formula & space group & system & method & remark & result \\
\hline
a-Si$_{0.09}$Sb$_{0.42}$S$_{0.49}$ & - & - & an ML model of a learned potential & - & density (d) 3.91 g/cm3 \\
Ca$_3$SeO$_6$ & I4/mcm, #140 & - & ML-r²SCANh & - & static ε$_r$ 13.4 \\
amorphous Sn63In14Si13Nb10 oxide & - & - & ML-r²SCAN+rVV10 & a learned potential made the glass & energy of formation -2.01 eV per atom \\
a-Si$_{0.68}$Zr$_{0.32}$O$_2$ & - & - & ML-r²SCAN+rVV10 & a learned potential made the glass & mass per unit volume 3.11 g/cm3 \\
a-SiMgTaO$_x$N$_y$ (Si:Mg:Ta = 79:13:8, O:N = 73:27) & - & - & ML-r2SCAN & a learned potential made the glass & predicted band gap E$_g$ including band-tail states 2.91 eV \\
Y2GeWO8 & I-4 & neutral O vacancy, O-rich & ML-r2SCAN & - & energy of formation 4.04 eV \\
Ba$_2$Sr$_5$Y$_3$ & C2/m, #12 & - & ML-r2SCAN & - & predicted bandgap 0.00 eV \\
ordered OsGa$_{2.5}$Al$_{0.5}$ & P2$_1$/m, #11 & - & ML-r2SCAN & - & K$_0$ 148 GPa \\
WIr$_3$ contact to AlN(000$\bar{1}$) & - & - & ML-r²SCAN with HSE06 band edges & this method failed a lab check & electron injection barrier 2.59 eV \\
ZrSe$_3$(001) (P2$_1$/m)/CrN(100) (Fm$\bar{3}$m) heterostructure & - & - & ML-r²SCAN+rVV10 with HSE06 band edges & - & VBO (ZrSe$_3$ relative to CrN) 0.10 eV \\
Cs$_2$TlSb (10$\bar{1}$) & P2$_1$/m, #11 & from the bulk band edges & ML-r2SCAN & - & ionization potential 2.06 eV \\
a-Ge$_{0.15}$As$_{0.18}$Te$_{0.39}$Se$_{0.28}$ & - & - & ML-r²SCAN+rVV10 & a learned potential made the glass & energy of formation -0.01 eV per atom \\
ordered CdTe$_{0.25}$Se$_{0.75}$ & P$\bar{4}$3m, #215 & interstitial Se ($\mathrm{Se_{i}}$) diffusion, path: the easiest & ML-HSE06 on a learned potential's paths & - & migration energy 0.47 eV \\
Ba$_3$SiO & Imma, #74 & O-site N & ML-HSE06 & further charges may be stable & transition level ε(+/0) measured from the VBM 0.04 eV \\
Ni4B3 on ZnTe(001) & - & - & ML-r2SCAN & - & interface energy E$_{int}$ 1.42 J/m^2 \\
Pt3Sn(111) on YTaO4(010) (M′-fergusonite structure) & - & - & ML-r²SCAN+rVV10 & this method failed a lab check & work of separation W$_{sep}$ 0.62 J/m^2 \\
CoBaSe2 & P-42m & - & ML-r2SCAN & without LO-TO splitting & highest phonon wavenumber at q = 0 (without LO–TO splitting) 236 1/cm \\
a-Ag$_{0.1}$Sb$_{0.29}$S$_{0.61}$ & - & - & ML-r²SCAN+rVV10 & a learned potential made the glass & Young's modulus 23.7 GPa \\
HfZn$_2$SeTe$_2$ (0001) & P$\bar{3}$m1, #164 & - & ML-r2SCAN & - & surface energy γ 0.05 J/m^2 \\
Zr(0001) on rutile-structured TiO$_2$(101) & - & - & ML-r²SCAN+rVV10 with HSE06 band edges & - & electron injection barrier 0.38 eV \\
CaIr$_2$O$_4$ & P2$_1$/c, #14 & - & ML-r2SCAN & - & static ε$_r$ 14.8 \\
Pb$_3$ZrTi$_2$O$_9$ & Cm, #8 & O-site N, Δμ at the growth limit of lowest defect ΔH$_f$ & ML-r²SCAN with HSE06 band edges & further charges may be stable & ΔH$_f$ (E$_F$ = E$_{VBM}$ + E$_g$/2) 2.60 eV \\
Ag2CdSnO2S2 & C2 & As on Sn's site & ML-r²SCAN with HSE06 band edges & further charges may be stable & transition level ε(+/0) measured from the VBM 0.93 eV \\
Ag$_2$TeO$_4$ & Fddd, #70 & - & ML-r2SCAN & - & electronic dielectric constant 4.60 \\